Source of all values: a machine-learned model estimating the named method's output, not calculations or measurements. Some random noise has been added.

Estimated r2SCAN predicts the interface segregation energy (referenced to the dopant inside the semiconductor, negative if the best interface site attracts it) for an interstitial C atom at the buried interface of IrSi (MnP type)-covered SiGe(001) (remark: an idealized interface) to be about -2.4 eV.
[estimated HSE06] The neutral-pair binding energy (positive when the pair is more stable than its separate neutral parts) for the Al vacancy immediately neighbouring Cl substituting for As in zinc-blende AlAs is about 4.1 eV.
This section concerns the Ag_i defect at the Si(001) face beneath a layer of GdSi2 (remark: an idealized interface), whose best-site segregation energy (interface minus semiconductor interior) in estimated r2SCAN is -2.8 eV.
The entry for the NiAl(110)/NiSi(111) (MnP structure) interface after the addition of Zr at 1/4 monolayer coverage (remark: this method has passed no lab check, and failed one on pairs that react) records the estimated r2SCAN+rVV10 relaxed adhesion energy (work per area to split the interface, minimized over which surface keeps the impurity) as about 2.7 J/m2.
For the Ag_i defect at the interface that Si(001) forms with HfMo2 (relaxed from COD 1522747) (remark: an idealized interface), the interface segregation energy (lowest-energy interface site minus semiconductor bulk site) at the estimated r2SCAN level of theory is about -2.3 eV.
[estimated HSE06] The pair dissociation energy (energy needed to split the neutral pair into isolated neutral defects) for Sn occupying one Ge site paired with a vacancy on the Ge sublattice at nearest-neighbour distance in SiGe is about 1.3 eV.
The short answer is that the estimated r2SCAN+rVV10 interfacial work of separation (both surfaces relaxed, impurity retained by the one that binds it more strongly) for Sn(100) deposited over 8.0 C atoms per square nanometre on C49-type TiSi2(010) (remark: this method has passed no lab check, and failed one on pairs that react) is 1.1 J/m².
